All values below are estimates from a machine-learned model of what the named method would give, not calculations or measurements. Some random noise has been added.

This section concerns an Al–Mo defect pair (Al_Si–Mo_Si) in silicon-I, whose binding energy (positive if they attract) (between neutral defects) in surrogate HSE is -0.21 eV.
For Ta_i–Ni_Si in zinc-blende Si0.5Ge0.5 (F-43m, chemically ordered alloy), the complex binding energy for neutral defects (positive means attraction) at the surrogate HSE level of theory is 2.4 eV.
This section concerns a single P3V defect in diamond cubic Si with one Ag atom in an interstitial position attached (remark: all defects neutral), whose interstitial trapping energy in surrogate HSE is about 4.2 eV.
According to surrogate HSE, the interstitial detachment energy (cost of moving the added interstitial far from the cluster, all species neutral) for interstitial Pd held at a vacant site bordered by four Al in substitutional positions in Si-I equals 2.3 eV.
Going by surrogate HSE, the full dissociation energy (cost of separating the cluster into a vacancy and individual dopants, all neutral) for a vacancy whose nearest neighbours include three Mg and one Al in diamond cubic Si (Fd-3m) should be 6.0 eV.
[surrogate HSE] The association energy (neutral pair from neutral constituents, positive if bound) for Al on Ge's site next to interstitial Zr in zinc-blende SiGe (F-43m, an ordered alloy) is 1.9 eV.
Q: What is the surrogate HSE complex binding energy (positive = bound) for neutral defects for the lithium-ruthenium pair (Li_Si–Ruᵢ) in zinc-blende SiGe (an ordered alloy)? A: about 2.4 eV.
